A fitted model's guesses for known or invented materials (not first-principles results):

We ran ML-r2SCAN meta-GGA on Ta-Zr-Hf-O glass (cation ratio Ta:Zr:Hf = 82:10:8) (remark: a learned potential made the glass) and found that its εs is 19.

We ran an ML model of a learned potential on Si-Ti-Ta-O glass (cation ratio Si:Ti:Ta = 82:15:3) and found that its density (d) is 2.4 g cm⁻³.

When a magnesium-on-aluminum substitution in potassium aluminum arsenide (K3Al2As3) [P21/m] is calculated with ML-DD-RSH-CAM (remark: further charges may be stable), the (0/-) level relative to the valence band maximum is 0.4 eV.

When Rb2CoBi [Pna21] is calculated with ML-r²SCAN+rVV10 (remark: without LO-TO splitting), the highest phonon wavenumber at q = 0 (without LO–TO splitting) is 242 cm^-1.

We ran ML-r²SCAN+rVV10 on ScOCl (scandium oxychloride) [P4/nmm] and found that its isotopically pure average lattice thermal conductivity at room temperature (r2SCAN, BTE) is 8 W/(m·K).

When the (331) surface of Th2InP [Fm-3m] is calculated with ML-r²SCAN+rVV10, the WF is 3.5 eV.

When Li5O9P2V [Ibam] is calculated with ML-HSE06 hybrid DFT, the estimated bandgap is 3.2 eV.

We ran ML-r²SCAN+rVV10 with HSE06 band edges on a film of SiC(110) (F-43m) on TiO2(100) (P42/mnm) and found that its VBO (SiC − TiO2) is 1.6 eV.

When a dilute Ga solute in Ag (silver) is calculated with ML-r2SCAN meta-GGA, the ΔH_sol (elemental solute reference) is 0.0 eV.

When F2Ra2Se2Zn [P-4m2] is calculated with ML-HSE06 hybrid DFT, the high-frequency relative permittivity is 4.4.

When a dilute Cu solute in Fe (iron) [P63/mmc] is calculated with ML-r2SCAN meta-GGA, the ΔH_sol (elemental solute reference) is 0.4 eV.

We ran ML-HSEsol on Al27As17Cu9NS18 [Pmm2] and found that its estimated bandgap is 1.8 eV.

When B2CaMnO6 [Cm] is calculated with ML-r2SCAN meta-GGA, the high-frequency relative permittivity is 4.6.

We ran ML-HSE06+SOC on the interface of In0.625Ga0.375As0.875P0.125 with Al0.9375Ga0.0625As, coherently strained to (001)-oriented In0.625Al0.375As (remark: this method failed a lab check) and found that its CBO (Al0.9375Ga0.0625As − In0.625Ga0.375As0.875P0.125) is 0.7 eV.

When Ca3CdCl6Rh2S2 [P-1] is calculated with ML-HSEsol (remark: without LO-TO splitting), the highest phonon wavenumber at q = 0 (without LO–TO splitting) is 409 cm^-1.

We ran ML-r2SCAN meta-GGA on bismuth lanthanum lutetium oxide (Bi2La2Lu2O9) [Pbam] (remark: without LO-TO splitting) and found that its highest phonon wavenumber at q = 0 (without LO–TO splitting) is 677 cm^-1.

When a-ZrO2 covered by ZnPt is calculated with ML-r2SCAN meta-GGA (remark: a learned potential made the glass), the unrelaxed Wad is 1.4 J/m2.

We ran an ML model of a learned potential on amorphous Sb60Sr26Al14 oxynitride with 35% N and found that its density (d) is 4.7 g cm⁻³.

We ran ML-HSE06 hybrid DFT on Na2O5Se2 [P21/m] and found that its high-frequency relative permittivity is 2.7.

When yttrium scandium telluride (YSc2Te4) [C2/m] is calculated with ML-r²SCAN+rVV10, the bulk elastic modulus is 44 GPa.

We ran ML-r2SCAN meta-GGA on Fe2Ir3Rh3 intermetallic [R-3m] and found that its intraband plasma frequency is 4.5 eV.

When tin indium gallium aluminum oxide glass (Sn0.39In0.27Ga0.18Al0.16O1.695) is calculated with ML-r²SCAN+rVV10 (remark: a learned potential made the glass), the Young's modulus is 125 GPa.

When the interface between TiAl(101) and LaPO4(001) is calculated with ML-r²SCAN+rVV10 with HSE06 band edges, the Ec − EF at the interface is 2.5 eV.

When CuIn2SSe3 [C2221] is calculated with ML-r²SCAN+rVV10, the intraband plasma frequency is 2.1 eV.